Estimates for ideal, clean interfaces

Calculations on an AlN (112̄0) (P6₃mc)/CdP₂ (010) (Pna2₁) stack with ML-estimated r2SCAN+rVV10 yield a separation work of 0.73 J/m2.

With ML-estimated r2SCAN+rVV10, we obtain for a ThTe (111) (Pm3̄m)/ScSi (010) (Cmcm) stack a separation work of 1.65 J/m2.